Calculated results with some random noise added

crystal	space group	system	functional	remark	result
monoclinic HfO2	P21/c	C on O's site next to S on O's site	approximate HSE06	the host may rearrange around C_O–S_O(+8); C_O–S_O(+8) may not be converged; C_O–S_O(+6) may not be converged; a level of C_O–S_O may be missing	(+8/+6) transition level above the valence band 0.6 eV
β-Ga2O3	C2/m	Ge on Ga's site next to interstitial H	approximate HSE06	-	(+2/0) transition level above the valence band 3.85 eV
wurtzite GaN	P63mc	C on N's site next to Cd on Ga's site	approximate HSE06	-	(+2/-1) transition level above the valence band 1.02 eV
wurtzite AlN	P63mc	B on Al's site next to Zr on Al's site	approximate HSE06	-	E_bind (energy released on pairing) for Fermi energy at mid-gap 0.55 eV
sapphire (alumina)	-	Ge-Cl pair (Ge_Al–Cl_O)	approximate HSE06	the host may rearrange around Cl_O(-1)	E_bind (energy released on pairing) for Cl_O⁻¹ + Ge_Al⁻¹ → (Cl_O–Ge_Al)⁻² 2.4 eV
monoclinic ZrO2	P21/c	Sc on Zr's site next to interstitial F	approximate HSE06	Sc_Zr–F_i can rearrange into a lower defect; F_i can rearrange into a lower defect	E_bind (energy released on pairing) for Sc_Zr⁻¹ + Fᵢ⁻¹ → (Sc_Zr–Fᵢ)⁻² -0.14 eV
diamond cubic Si	Fd-3m	Se on Si's site next to interstitial Ni	approximate HSE06	-	E_bind (energy released on pairing) for Se_Si⁰ + Niᵢ⁰ → (Se_Si–Niᵢ)⁰ 0.03 eV
4H-silicon carbide	P6₃mc, hexagonal	O-B pair (O_C–B_Si)	approximate HSE06	-	(+1/0) donor level above the valence band 2.78 eV
low quartz (silica)	-	vacancy-Sn pair (V_O–Sn_Si)	approximate HSE06	the host may rearrange around Sn_Si–v_O(-2)	E_bind (energy released on pairing) for Sn_Si⁻¹ + V_O⁻¹ → (Sn_Si–V_O)⁻² 2.38 eV
zircon-type hafnium silicate	-	Ta hopping between interstitial positions, +5 charge state	approximate HSE06	-	migration energy (E_m) parallel to [0 0 1] 1.33 eV
HfZrO4	Pc	Si on Hf's site next to Si on Hf's site, an ordered alloy	approximate HSE06	the host may rearrange around Si_Hf–Si_Hf(+2)	E_bind (energy released on pairing) for Si_Hf⁺¹ + Si_Hf⁺¹ → (Si_Hf–Si_Hf)⁺² 0.88 eV
fluorite-type calcium fluoride	-	V_Ca-mediated Cd_Ca diffusion, -2 charge state	approximate r2SCAN	-	ΔE_m for 3D migration 2.13 eV
rutile germanium dioxide	-	Si-Al pair (Si_Ge–Al_Ge)	approximate HSE06	-	E_bind (energy released on pairing) for neutral pair from neutral constituents -0.33 eV